Surrogate-model predictions for possibly hypothetical materials (not calculations)

When Na₂Se₂O₇ in P1̄ is calculated with ML-r2SCAN+rVV10, the estimated VBM–CBM gap is 3.90 eV.